# Output of a DFT surrogate (not simulated directly)

ML-r2SCAN meta-GGA predicts that CsNb4O24Rb3W4(210) [P-43m] (from the bulk band edges) has an IP of 7.28 eV.